Q: What does ML-r²SCAN give for Al3Ga4Ge14P7 (Pmm2, no. 25)?
A: The B0 is 80 GPa.

Q: What does ML-HSE06 give for selenium-site arsenic in InTmSr2Se5 (Cmc2_1, no. 36) (remark: further charges may be stable; 4f levels left out)?
A: The (0/-) acceptor level above the valence band is 0.85 eV.